Surrogate-model predictions

| formula | theory | remark | work of separation W$_{sep}$ [J/m2] |
|---|---|---|---|
| film of tetragonal Ti$_5$Se$_4$(110) on cubic ThSe(100) | ML-estimated r²SCAN+rVV10 | - | 0.9 |
| film of hexagonal Mg(10$\bar{1}$1) on orthorhombic V$_2$C(110) | ML-estimated r²SCAN+rVV10 | - | 2.46 |
| film of tetragonal Pt$_2$Si(112) on orthorhombic V$_2$MoO$_8$(010) | ML-estimated r²SCAN+rVV10 | this method failed a lab check: work of separation | 1.24 |
| film of orthorhombic NiGe(001) on orthorhombic MoGe$_2$(101) | ML-estimated r²SCAN+rVV10 | - | 3.25 |
| film of cubic Co$_2$MnGa(111) on cubic Si(111) | ML-estimated r²SCAN+rVV10 | this method failed a lab check: work of separation | 4.1 |
| P63/mmc AuSn(10-11) on F-43m TiPtSn(100) | ML-estimated r²SCAN+rVV10 | this method failed a lab check: work of separation | 2.05 |
| film of tetragonal HfH$_2$(101) on rhombohedral CaCN$_2$(11$\bar{2}$0) | ML-estimated r²SCAN+rVV10 | this method failed a lab check: work of separation | 0.83 |
| film of hexagonal ZrTe(11$\bar{2}$0) on orthorhombic NiGe(001) | ML-estimated r²SCAN+rVV10 | - | 1.64 |
| Ia-3 AgSbF6(110) on F-43m CdTe(110) | ML-estimated r²SCAN+rVV10 | - | 0.58 |
| P42/mnm IrO2(100) on F-43m ZnTe(110) | ML-estimated r²SCAN+rVV10 | this method failed a lab check: work of separation | 1.42 |
| film of cubic TiN(100) on cubic TbZn(100) | ML-estimated r²SCAN+rVV10 | - | 2.14 |
| P63/mmc Lu(10-11) on P63/mmc Hf2S(0001) | ML-estimated r²SCAN+rVV10 | - | 3.51 |